Compound, Space group, System, Functional, Remark, Result
intermetallic K4Na6Bi5Au5, "P-43m, no. 215", V_Na, ML-HSE06, further charges may be stable, (0/1-) level relative to the valence band maximum 0.1 eV
YGa6 on top of ZnS(001), -, -, ML-r2SCAN, -, interfacial energy -0.3 J/m²